A fitted model's guesses for possibly hypothetical materials:

## NaTl2F3 (space group Pmmn)
ML-r²SCAN shifted to the HSE06 gap results
direct optical absorption onset E_onset at 10 μm⁻¹: 3.94 eV